The following values are all machine-learning estimates of the named functional's results, rather than calculations or measurements. Some random noise has been added.

The short answer is that the ML-predicted HSE06 total neutral-cluster binding energy for the vacancy-dopant cluster S3V in Ge (Fd-3m) is 6.5 eV.
Density functional theory with ML-predicted HSE06 puts the pair binding energy (energy of the isolated neutral defects minus that of the neutral pair) for Ni at a site normally held by Ge adjacent to Al at an interstitial site in germanium at 2.4 eV.
Here the defect-defect binding energy for the centre in tetragonal SrTiO3 resulting from the capture of Nb at an interstitial site by the O vacancy (remark: all defects neutral) is given by ML-predicted HSE06 as 1.04 eV.
[ML-predicted HSE06] The defect-pair binding energy (all species neutral, positive for attraction) for a single Br atom replacing Si with the Cu_Ge substitutional defect as its nearest neighbour in SiGe (F-43m) is 2.7 eV.
For the Te monovacancy in zinc-blende ZnTe after capturing a single Mo interstitial, the ML-predicted HSE06 binding energy (separated minus paired, all defects neutral) is about 1.85 eV.
Next is a layer of Cu(111) on a substrate of Ta-ended tungsten carbide-type TaN(0001) with 1.2e15 atoms/cm² of Mg sandwiched between them (remark: not checked against measurements), where ML-predicted r2SCAN puts the relaxed adhesion energy (work per area to split the interface, minimized over which surface keeps the impurity) at about 2.3 J/m².
[ML-predicted r2SCAN] The interfacial segregation energy (energy at the preferred interface site, taking the semiconductor interior as zero) for a single Hf interstitial placed at the CaAl2-on-Si(001) interface (remark: an idealized interface) is -2.75 eV.
The pair stabilization energy (energy saved by combining two neutral defects into a neutral complex) obtained with ML-predicted HSE06 for the O monovacancy directly beside the F interstitial in hafnon, HfSiO4 is 8.85 eV.
The table lists the ML-predicted HSE06 pair dissociation energy (energy needed to split the neutral pair into isolated neutral defects) for an interstitial Ti atom in the first coordination shell of an extra Pd atom between lattice sites in Ge as about 1.3 eV.
The relaxed work of separation for Sb(0001) on NaCl(001) (rock salt structure) with Cl at a coverage of 1.57 ML between them (remark: this method failed a lab check: a work of adhesion's change between two substrates), according to ML-predicted r2SCAN+rVV10, is 0.2 J/m².
For the Cu interstitial where amorphous Ho0.7Si0.3O1.41N0.16 meets Ge(001) (remark: an idealized interface; a learned potential made the glass), the dopant segregation energy expected from ML-predicted r2SCAN is about -1.4 eV.
